CoTiAs2O6 (space group C2/c)
functional: ML-r2SCAN
phonon band center: 355 cm-1

CaFeCo3B (space group #191)
functional: ML-r2SCAN
phonon band center: 242 cm-1

PdNiP (space group #62)
functional: ML-r2SCAN
phonon band center: 199 cm-1

La3BiS6 (space group #144)
functional: ML-r²SCAN+rVV10
phonon band center: 164 cm-1

Cs6WN4 (space group #137)
functional: ML-r2SCAN
phonon band center: 185 cm-1

Li2In2SiS6 (space group Cc)
functional: ML-r2SCAN
phonon band center: 241 cm-1

HgP5Au3 (space group #217)
functional: ML-r2SCAN
phonon band center: 215 cm-1

CaP2Si2 (space group #139)
functional: ML-r2SCAN
phonon band center: 253 cm-1

Mg4MnSe5 (space group I-4)
functional: ML-r²SCAN+rVV10
phonon band center: 184 cm-1

Sr3Ga3TaSi2O14 (space group #150)
functional: ML-r2SCAN
phonon band center: 396 cm-1

LaMg14VO16 (space group #47)
functional: ML-r²SCAN+U
phonon band center: 363 cm-1

HfZr2Ni4P2Sb2 (space group #121)
functional: ML-r2SCAN
phonon band center: 200 cm-1

MgBeZnO3 (space group #33)
functional: ML-r2SCAN
phonon band center: 446 cm-1

BaMg3Si3GeN8 (space group #6)
functional: ML-r2SCAN
phonon band center: 473 cm-1

Tl2NaAlO3 (space group #67)
functional: ML-r2SCAN
phonon band center: 279 cm-1

EuGeTeO6 (space group #163)
functional: ML-r2SCAN
phonon band center: 367 cm-1

NaLiInGaTe4 (space group #81)
functional: ML-r2SCAN
phonon band center: 134 cm-1

Ge(SeO3)2 (space group #14)
functional: ML-r2SCAN
phonon band center: 404 cm-1

Fe3AuN (space group #221)
functional: ML-r2SCAN
phonon band center: 249 cm-1

Cu9Pt12Se3S8 (space group R-3m)
functional: ML-r2SCAN
phonon band center: 180 cm-1

Zn2(N3)N (space group #33)
functional: ML-r2SCAN
phonon band center: 481 cm-1

Fe3SbO6 (space group R-3)
functional: ML-r²SCAN+U
phonon band center: 339 cm-1

Ag3TaTe4 (space group #121)
functional: ML-r²SCAN+rVV10
phonon band center: 105 cm-1

BaAl2As2 (space group P63/mmc)
functional: ML-r²SCAN+rVV10
phonon band center: 185 cm-1

LiVCuSbO4 (space group #6)
functional: ML-r2SCAN
phonon band center: 333 cm-1

BaCaTiGeO6 (space group #182)
functional: ML-r2SCAN
phonon band center: 346 cm-1

YSc3Zn2Fe3Ru (space group #156)
functional: ML-r²SCAN+rVV10
phonon band center: 170 cm-1

Al2(PO4)3 (space group P-1)
functional: ML-r²SCAN+U
phonon band center: 517 cm-1

BaRh2Se2 (space group #123)
functional: ML-r2SCAN
phonon band center: 134 cm-1

Ca2Ag2ZrS5 (space group #12)
functional: ML-r2SCAN
phonon band center: 168 cm-1

Nd3Al5O12 (space group Ia-3d)
functional: ML-r2SCAN
phonon band center: 416 cm-1

CaTi2Si2 (space group #139)
functional: ML-r2SCAN
phonon band center: 235 cm-1